- crystalline TiN/a-HfO2: ML-r2SCAN (remark: a learned potential made the glass; this method failed a lab check) effective gate work function φm,eff 3.67 eV
- BiY/a-HfO2: ML-r2SCAN (remark: a learned potential made the glass; this method failed a lab check) effective gate work function φm,eff 3.36 eV
- Sb3Ta/a-ZrO2, with 2 O/nm² at the interface: ML-r2SCAN (remark: a learned potential made the glass; this method failed a lab check) effective gate work function φm,eff 4.57 eV
- Be3W/a-ZrO2: ML-r2SCAN (remark: a learned potential made the glass; this method failed a lab check) effective gate work function φm,eff 3.82 eV
- AlHf on amorphous HfSiO4: ML-r2SCAN (remark: a learned potential made the glass; this method failed a lab check) effective gate work function φm,eff 3.93 eV
- NiSi3/a-ZrO2: ML-r2SCAN (remark: a learned potential made the glass; this method failed a lab check) effective gate work function φm,eff 3.88 eV
- Zr3Pt on amorphous HfSiO4 with 7 O/nm² between them: ML-r2SCAN (remark: a learned potential made the glass; this method failed a lab check) effective gate work function φm,eff 3.90 eV
- crystalline Ni3Sb/a-ZrO2: ML-r2SCAN (remark: a learned potential made the glass; this method failed a lab check) effective gate work function φm,eff 4.39 eV
- Rh3Mg/a-HfO2: ML-r2SCAN (remark: a learned potential made the glass; this method failed a lab check) effective gate work function φm,eff 4.09 eV
- crystalline PtW on amorphous HfSiO4 with 7 O/nm² between them: ML-r2SCAN (remark: a learned potential made the glass; this method failed a lab check) effective gate work function φm,eff 5.88 eV
- BeSr/a-ZrO2: ML-r2SCAN (remark: a learned potential made the glass; this method failed a lab check) effective gate work function φm,eff 3.54 eV
- crystalline HfTi/a-HfO2: ML-r2SCAN (remark: a learned potential made the glass; this method failed a lab check) effective gate work function φm,eff 3.59 eV
- largely disordered Be3Fe/a-ZrO2: ML-r2SCAN (remark: a learned potential made the glass; this method failed a lab check) effective gate work function φm,eff 3.79 eV
- largely disordered Tl3Hf/a-HfSiO4: ML-r2SCAN (remark: a learned potential made the glass; this method failed a lab check) effective gate work function φm,eff 3.95 eV
- largely disordered LaRu on amorphous Al2O3: ML-r2SCAN (remark: a learned potential made the glass; this method failed a lab check) effective gate work function φm,eff 3.19 eV
- MnTa/a-ZrO2, with 2 O/nm² at the interface: ML-r2SCAN (remark: a learned potential made the glass; this method failed a lab check) effective gate work function φm,eff 3.97 eV
- Pb3Nb/a-HfO2, with 2 O/nm² at the interface: ML-r2SCAN (remark: a learned potential made the glass; this method failed a lab check) effective gate work function φm,eff 4.37 eV
- Ni3Zr/a-Al2O3, with 4.5 O/nm² at the interface: ML-r2SCAN (remark: a learned potential made the glass; this method failed a lab check) effective gate work function φm,eff 4.41 eV
- crystalline HfNbN2/a-ZrO2: ML-r2SCAN (remark: a learned potential made the glass; this method failed a lab check) effective gate work function φm,eff 3.82 eV
- Au3Ga on amorphous ZrO2: ML-r2SCAN (remark: a learned potential made the glass; this method failed a lab check) effective gate work function φm,eff 4.30 eV
- W3Pb/a-Al2O3: ML-r2SCAN (remark: a learned potential made the glass; this method failed a lab check) effective gate work function φm,eff 4.38 eV
- Ru3Tl/a-ZrO2: ML-r2SCAN (remark: a learned potential made the glass; this method failed a lab check) effective gate work function φm,eff 4.24 eV
- crystalline IrMo/a-HfO2: ML-r2SCAN (remark: a learned potential made the glass; this method failed a lab check) effective gate work function φm,eff 4.43 eV
- crystalline V3MoC4/a-HfO2, with 7 O/nm² at the interface: ML-r2SCAN (remark: a learned potential made the glass; this method failed a lab check) effective gate work function φm,eff 4.52 eV